Rough figures, taken from calculations and perturbed at random

According to approximate HSE, Au migration by the interstitial mechanism in GaN [P63mc] (wurtzite, charge +1) has a migration barrier (within the (0 0 1) plane) of 1.3 eV.

At the approximate r²SCAN level, vacancy-mediated Cl diffusion on the Se sublattice in zinc-blende ZnSe [F4̄3m, #216] (q = +3) (remark: The guest and the vacancy have formal charges of one sign, so they may repel, and be kept together only by the definition) shows a migration barrier (in all three dimensions) of 1.55 eV.

At the approximate r²SCAN level, migration of the Ar interstitial in rutile GeO₂ [P4₂/mnm, #136] (q = 0) shows a migration barrier (along [0 0 1]) of 0.18 eV.

At the approximate r²SCAN level, vacancy-mediated Ca diffusion on the Al sublattice in θ-Al₂O₃ [C2/m, #12] (q = -4) (remark: r2SCAN's barrier changed by +0.33 eV from the smaller supercell to the larger, so it may not be converged in the cell's size) shows a migration barrier (along [0 1 0]) of 3.38 eV.

According to approximate r²SCAN, migration of the Cu interstitial in bixbyite Sc₂O₃ [Ia3̄, #206] (q = +1) has a migration barrier (in all three dimensions) of 0.23 eV.

At the approximate r²SCAN level, migration of the Cl interstitial in bixbyite In₂O₃ [Ia3̄, #206] (q = +1) shows a migration barrier (in all three dimensions) of 1.21 eV.